Learned estimates of DFT results for materials that may not exist.

[ML-r2SCAN] Ag (space group Fm-3m), dilute Si solute: solution energy relative to the elemental solute = 0.88 eV
[ML-r2SCAN] Tc (space group P6_3/mmc, No. 194), Ga at infinite dilution: solution energy relative to the elemental solute = -0.37 eV
[ML-r2SCAN] face-centered cubic Pt, Al at infinite dilution: solution energy relative to the elemental solute = -2.96 eV
[ML-r2SCAN] Zr (space group Im-3m, No. 229), Al at infinite dilution: solution energy relative to the elemental solute = -0.81 eV